Estimated by a model fitted to DFT

Formula; Theory; Remark; Interfacial work of separation [J/m²]
Fm-3m NaBr(110) on I-42m Cu2ZnSiTe4(001); surrogate r²SCAN+rVV10; -; 0.4
Fm-3m Th(110) on R-3c Ni3C(01-12); surrogate r²SCAN+rVV10; -; 3.8
Ag(001) in contact with ZrO2(111) (baddeleyite type); surrogate r²SCAN+rVV10; this method failed a lab check: a work of adhesion's change between two substrates; 0.7
Mg(0001) on MgPSe3(0001); surrogate r²SCAN+rVV10; this method failed a lab check: work of separation; 0.3
TeO2(101) on SrMg2Sb2(10-11); surrogate r²SCAN+rVV10; -; 0.9
CuS2(110) on HfGe2(021); surrogate r²SCAN+rVV10; -; 1.4
Au(111) on InGaSb2(100) [zincblende (110)]; surrogate r²SCAN+rVV10; this method failed a lab check: work of separation; 1.3
P-3m1 CaMg2Bi2(0001) on F-43m CuI(110); surrogate r²SCAN+rVV10; -; 0.5
Co2Al9(101) on V2O5(001); surrogate r²SCAN+rVV10; this method failed a lab check: work of separation; 2.8
Fm-3m CaSe(100) on Pa-3 PtAs2(110); surrogate r²SCAN+rVV10; -; 0.6
Pm-3m YB6(111) on R-3m Ba3As2O8(0001); surrogate r²SCAN+rVV10; this method failed a lab check: work of separation; 0.8
LaCrO3(110) on Sr3V2O8(0001); surrogate r²SCAN+rVV10; -; 1.4